Rough figures, taken from calculations and perturbed at random

formula & symmetry & system & theory & remark & result \\
\hline
h-BN & P63/mmc & B on N's site next to Be on B's site & approximate HSE06 & - & binding energy (positive if they attract) (between neutral defects) 2.23 eV \\
crystalline InGaZnO4, with Ga and Zn ordered in rows & - & vacancy on the In sublattice and Si at a site normally held by Ga on neighbouring sites & approximate HSE06 & Si_Ga–v_In can rearrange into a lower defect & binding energy (positive if they attract) (Si_Ga(+1) + v_In(-2) → Si_Ga–v_In(-1)) 0.43 eV \\
wurtzite ZnO & - & complex of Cl replacing an O atom and a Zn vacancy & approximate HSE06 & - & binding energy of the complex formed via Cl_O(+1) + v_Zn(0) → Cl_O–v_Zn(+1) 1.46 eV \\
4H-SiC & - & silicon vacancy beside a Ge_Si substitution & approximate HSE06 & Ge_Si–v_Si can rearrange into a lower defect; v_Si can rearrange into a lower defect & defect-pair binding energy for Ge_Si(0) + v_Si(-2) → Ge_Si–v_Si(-2) 0.15 eV \\
α-Al2O3 & - & C_Al-Si_Al complex & approximate HSE06 & - & complex binding energy, C_Al(-1) + Si_Al(+1) → C_Al–Si_Al(0) 1 eV \\
zinc-blende SiGe & - & complex of B replacing a Si atom and Ga replacing a Si atom, an ordered alloy & approximate HSE06 & B_Si–Ga_Si(-2) can rearrange into a lower defect; B_Si(-1) can rearrange into a lower defect & fixed-charge binding energy (q = -2) 0.14 eV \\
silicon & - & Sb_Si-F_i complex & approximate HSE06 & - & binding energy of the neutral pair 1.16 eV \\
beta-Ga2O3 & C2/m & nearest-neighbour configuration of one H atom in an interstitial position and Zr on the Ga sublattice & approximate HSE06 & - & binding energy with pair and constituents neutral 0.42 eV \\
diamond (C) & - & one Sn atom in place of a host C atom next to Be on the C sublattice & approximate HSE06 & - & binding energy with the Fermi level at the valence band's top 6.25 eV \\
hafnon (HfSiO4) & - & complex of an Y atom occupying a Hf site and a H_i interstitial & approximate HSE06 & - & fixed-charge binding energy (q = 0) 0.51 eV \\
monoclinic HfO2 & P21/c & La on Hf's site next to Lu on Hf's site & approximate HSE06 & the host may rearrange around La_Hf–Lu_Hf(+2); the host may rearrange around La_Hf(+1) & binding energy for La_Hf(+1) + Lu_Hf(+1) → La_Hf–Lu_Hf(+2) 1.19 eV \\
m-ZrO2 & - & one Nb atom in place of a host Zr atom as a nearest neighbour of Sc substituting for Zr & approximate HSE06 & - & fixed-charge binding energy (q = -1) 0.18 eV \\
bixbyite In2O3 & - & F on O's site next to Mo on In's site & approximate HSE06 & - & neutral binding energy -0.37 eV \\
quartz (SiO2) & P3221 & nearest-neighbor pair of a Hf_Si substitution and aluminum replacing a silicon atom & approximate HSE06 & - & binding energy, neutral complex from neutral partners 0.05 eV \\
wurtzite GaN & - & interstitial Be next to the Fe_Ga substitutional defect & approximate HSE06 & - & fixed-charge binding energy (q = 0) 1.25 eV \\
wurtzite AlN & - & Sc on Al's site next to Sc on Al's site & approximate HSE06 & - & binding energy, neutral complex from neutral partners -0.03 eV \\